Rough figures, taken from calculations and perturbed at random.

In approximate r²SCAN, the E_rel (lowest found at r = 4.51 Å, q = 0, zero at the nearest pair) associated with an O atom occupying a F lattice site paired with an Y atom occupying a Ca lattice site in cubic CaF2 is 0.80 eV.
The table lists the approximate HSE06 [0 0 1] migration barrier for diffusion of interstitial B in SnO2 (#136, rutile, charge state +3) as 1.07 eV.
With approximate HSE06, the metastable Ec − ε(1-/2-) for a Be atom occupying a Ga lattice site paired with a vacant In site in CuAu-I ordered In0.5Ga0.5As (ordered mixed crystal) (remark: Be_Ga–v_In can rearrange into a lower defect) is about 0.19 eV.
The approximate r2SCAN with HSE06 band edges result for the electron injection barrier of the Mo2C/β-Ga2O3(001) interface (remark: this method failed its lab check) is about 0.09 eV.
In the case of Hf on In's site next to Zn on Ga's site in InGaZnO4 (P2/m, an ordered alloy), the pair binding energy (neutral pair from neutral constituents, energy released on pairing) from approximate HSE06 is about 2.6 eV.
In this work, the segregation energy normalized by the number of defects for a Σ13(134) boundary in molybdenum with oxygen occupying interstice 3, the host atom at the loose site replaced by carbon and the one at the tight site removed at the approximate r2SCAN (VASP, on a learned potential's structure, cutoff ev: 450, mesh ang: 32, semicore: True) level is -1.39 eV.
Checked the approximate r2SCAN+rVV10 with HSE06 band edges valence band offset ΔEv (positive if lower in Cu2ZnGeSe4) for LaOCl(001) [P4/nmm]/Cu2ZnGeSe4(001) [I-42m] and got about -2.91 eV.
Property: Ec − ε(4+/2+); system: a vacant O site paired with a vacant O site in tetragonal rutile SnO2 (remark: v_O–v_O(+4) may not be converged); approximate HSE06 value: 1.65 eV.
For the E_mig for 3D diffusion of diffusion of interstitial Zr in BAs (#216, zinc-blende, charge state 0), approximate r²SCAN yields 2.4 eV.
The approximate HSE06 with spin–orbit coupling result for the conduction band offset ΔEc (positive if lower in In0.0625Al0.9375P) of the Al0.9375In0.0625P/Ga0.625Al0.375P heterojunction, pseudomorphic on GaP(001) is 0.4 eV.
The value we adopt for the approximate r²SCAN 2D migration barrier in the (0 1 0) plane of diffusion of interstitial He in ordered Hf0.5Zr0.5O2 (#7, ordered ferroelectric, charge state 0) is 2.01 eV.
With approximate r2SCAN+rVV10 with HSE06 band edges, the hole injection barrier for YSi2(11-20) [P6/mmm] on an InN(10-10) [P6_3mc] substrate (remark: this method failed a lab check: a barrier's change between two metals on one substrate) is about 1.6 eV.
Q: What is the approximate r2SCAN+rVV10 with HSE06 band edges valence band offset ΔEv (positive if lower in MoS2) for 1L-MoS2/1L-ZrS2 (remark: this method failed a lab check: barrier for holes)? A: -0.32 eV.
At the approximate r2SCAN+rVV10 level, the work of separation W_sep for an Ag2BaSnS4(001) [I222]/PbSe(100) [Fm-3m] junction is 0.5 J m-2.
Applied to Zn on Al's site next to Zr on Al's site in α-Al2O3 (R-3c), approximate HSE06 gives the pair binding energy (neutral pair from neutral constituents, energy released on pairing) as 6.0 eV.
[approximate r²SCAN] The E_mig for 3D diffusion for Co migration by the vacancy mechanism in Cu (Fm-3m, fcc, on Cu's site, paired with a vacancy of Cu) is about 1.0 eV.
